Estimates for ideal, clean interfaces

compound & theory & remark & work of separation W_sep [J/m^2] \\
\hline
Pm3̄m SmRh (100) on a Fm3̄m ZrO₂ (110) substrate & ML-r2SCAN+rVV10 & this method failed a lab check: work of separation & 2.41 \\
Fd3̄m ScNi₂ (111) on an Im3̄m Ta (111) substrate & ML-r2SCAN+rVV10 & - & 5.53 \\
P3̄m1 SrZn₂P₂ (0001) on an I4̄2d SiO₂ (001) substrate & ML-r2SCAN+rVV10 & - & 1.15 \\
Pm3̄n Nb₃Ge (111) on a P3̄m1 PtSe₂ (0001) substrate & ML-r2SCAN+rVV10 & - & 2.41 \\
Pm3̄m CuAu₃ (100) on a P4/mbm Mo₃B₂ (100) substrate & ML-r2SCAN+rVV10 & - & 3.77 \\
P6/mmm YB₂ (101̄1) on a R3̄ Mo₃Te₄ (101̄1) substrate & ML-r2SCAN+rVV10 & - & 1.77 \\
R3̄m LiPb (101̄1) on a P6₃/mmc Ru (0001) substrate & ML-r2SCAN+rVV10 & - & 2.5 \\
Pm3̄m YPt₃ (111) on a P2₁3 PtAl (111) substrate & ML-r2SCAN+rVV10 & - & 3.45 \\
Fm3̄m Rh (110) on a Cmce Ga (001) substrate & ML-r2SCAN+rVV10 & - & 4.5 \\
P6/mmm LaCu₂ (0001) on a R3̄c LaAlO₃ (011̄2) substrate & ML-r2SCAN+rVV10 & this method failed a lab check: work of separation & 1.23 \\
I4/mmm In(101) on Fm-3m PtSn2(111) & ML-r2SCAN+rVV10 & - & 1.04 \\
Fm3̄m Ir (110) on a C2/c SrAl₄O₇ (001) substrate & ML-r2SCAN+rVV10 & this method failed a lab check: work of separation & 2.21 \\
P3̄1m PbSb₂O₆ (112̄0) on a Fm3̄m HfO₂ (111) substrate & ML-r2SCAN+rVV10 & - & 1.78 \\
Pm3̄m Ni₃Si (100) on a P4₂/mnm SnO₂ (100) substrate & ML-r2SCAN+rVV10 & this method failed a lab check: work of separation & 2.19 \\
Pm3̄m Ni₃Si (110) on an I4/mmm TiAl₃ (112) substrate & ML-r2SCAN+rVV10 & - & 4.56 \\
Ama2 Sr2SnS4(010) on Cmcm NaAlF4(010) & ML-r2SCAN+rVV10 & - & 0.37 \\